Mg on Li's site in Li2Al2SeS3 (C2) was studied in ML-r²SCAN with HSE06 band edges (remark: further charges may be stable), where its E(-1/0) - E_VBM equals 4.14 eV.

Within ML-DFT (r2SCAN), CaLa5Gd5Al2O19 (I4/mmm) is found to have an average electron effective mass of 1.46 m₀.